Values estimated by a neural network for possibly hypothetical materials.

## Cu4ScY3 [P4/mmm, no. 123], (Sc_Y + Y_Sc) defect complex, charge: 0
ML-DFT (r2SCAN) results
energy to exchange two nearby atoms: 0.0 eV

## RaIn4S7 [Pc], In and Ra on each other's sites, charge: 0
ML-DFT (r2SCAN) results
energy to exchange two nearby atoms: 2.2 eV

## B6AsP5 [C222, no. 21], (As_B + B_As) defect complex, charge: 0
ML-DFT (r2SCAN) results
energy to exchange two nearby atoms: 3.2 eV

## BaGe2O4 [P212121, no. 19], (Ba_Ge + Ge_Ba) defect complex, charge: 0
ML-DFT (r2SCAN) results
energy to exchange two nearby atoms: 3.6 eV

## Sc4Al2O9 [P21/c], Al and Sc on each other's sites, charge: 0
ML-DFT (r2SCAN) results
energy to exchange two nearby atoms: 1.0 eV

## PbPtGa7Sc [Im-3, no. 204], (Ga_Pt + Pt_Ga) defect complex, charge: 0
ML-DFT (r2SCAN) results
energy to exchange two nearby atoms: 1.1 eV

## Bi5TaFe3 [P63/mcm, no. 193], (Ta_Fe + Fe_Ta) defect complex, charge: 0
ML-r²SCAN+rVV10 results
energy to exchange two nearby atoms: 1.0 eV

## AuMn4Ti5 [P4/mmm, no. 123], (Au_Mn + Mn_Au) defect complex, charge: 0
ML-DFT (r2SCAN) results
energy to exchange two nearby atoms: 0.2 eV

## Zr6VSb2 [P-62m], V and Sb on each other's sites, charge: 0
ML-DFT (r2SCAN) results
energy to exchange two nearby atoms: 1.3 eV

## SnCaCu2S4 [I-42m, no. 121], (Cu_Ca + Ca_Cu) defect complex, charge: 0
ML-DFT (r2SCAN) results
energy to exchange two nearby atoms: 0.8 eV

## V4AlNbZr2C6 [P63/mmc, no. 194], one aluminum and one vanadium atom with their lattice sites swapped, charge: 0
ML-DFT (r2SCAN) results
energy to exchange two nearby atoms: 1.9 eV

## VMnP2O7 [C2, no. 5], one vanadium and one phosphorus atom with their lattice sites swapped, charge: 0
ML-r²SCAN+U results
energy to exchange two nearby atoms: 3.0 eV

## BaS [Pnma], S and Ba on each other's sites, charge: 0
ML-r²SCAN+rVV10 results
energy to exchange two nearby atoms: 7.3 eV

## ZnGe3O6 [Cmmm, no. 65], (Ge_Zn + Zn_Ge) defect complex, charge: 0
ML-DFT (r2SCAN) results
energy to exchange two nearby atoms: 0.5 eV

## Cu6V3SbTe16 [P2, no. 3], one copper and one vanadium atom with their lattice sites swapped, charge: 0
ML-DFT (r2SCAN) results
energy to exchange two nearby atoms: 0.8 eV

## MgCuIn [P-62m], In and Cu on each other's sites, charge: 0
ML-DFT (r2SCAN) results
energy to exchange two nearby atoms: 0.8 eV

## ScIn3Se6 [R3], In and Se on each other's sites, charge: 0
ML-DFT (r2SCAN) results
energy to exchange two nearby atoms: 3.4 eV

## Pr2WO6 [P212121], W and Pr on each other's sites, charge: 0
ML-DFT (r2SCAN) results
energy to exchange two nearby atoms: 3.4 eV

## MgAu [Pm-3m], Au and Mg on each other's sites, charge: 0
ML-DFT (r2SCAN) results
energy to exchange two nearby atoms: 1.4 eV

## ZrVP [Pnma], Zr and V on each other's sites, charge: 0
ML-DFT (r2SCAN) results
energy to exchange two nearby atoms: 2.4 eV

## Rh3Ge2 [P-3m1, no. 164], (Ge_Rh + Rh_Ge) defect complex, charge: 0
ML-DFT (r2SCAN) results
energy to exchange two nearby atoms: 3.5 eV

## HfZn4N4 [P1, no. 1], (N_Hf + Hf_N) defect complex, charge: 0
ML-DFT (r2SCAN) results
energy to exchange two nearby atoms: 8.0 eV

## Ga6La2Ge3 [P-62m, no. 189], (Ge_Ga + Ga_Ge) defect complex, charge: 0
ML-DFT (r2SCAN) results
energy to exchange two nearby atoms: 0.2 eV

## Zr2Ge2Au2O9 [P2/c, no. 13], (Au_Ge + Ge_Au) defect complex, charge: 0
ML-r²SCAN+U results
energy to exchange two nearby atoms: 3.6 eV

## Rh2Cr [Immm, no. 71], (Rh_Cr + Cr_Rh) defect complex, charge: 0
ML-DFT (r2SCAN) results
energy to exchange two nearby atoms: 0.5 eV

## SiAs2 (silicon diarsenide) [P-6m2, no. 187], (As_Si + Si_As) defect complex, charge: 0
ML-DFT (r2SCAN) results
energy to exchange two nearby atoms: 1.0 eV

## MnMgO2 [Pmn21, no. 31], (Mg_Mn + Mn_Mg) defect complex, charge: 0
ML-r²SCAN+rVV10 results
energy to exchange two nearby atoms: 0.0 eV

## Zr6PtSb2 [P-62m], Zr and Sb on each other's sites, charge: 0
ML-DFT (r2SCAN) results
energy to exchange two nearby atoms: 2.4 eV

## Sc2Cs2Sb2O7 [P-3m1, no. 164], (Cs_Sb + Sb_Cs) defect complex, charge: 0
ML-DFT (r2SCAN) results
energy to exchange two nearby atoms: 2.9 eV

## Cr2Al3 [P4132], Al and Cr on each other's sites, charge: 0
ML-DFT (r2SCAN) results
energy to exchange two nearby atoms: 0.7 eV

## Zn5Mn3 [Cmmm, no. 65], (Mn_Zn + Zn_Mn) defect complex, charge: 0
ML-DFT (r2SCAN) results
energy to exchange two nearby atoms: 0.2 eV

## Al2Cu2O5 [Pna21, no. 33], (Cu_Al + Al_Cu) defect complex, charge: 0
ML-DFT (r2SCAN) results
energy to exchange two nearby atoms: 1.1 eV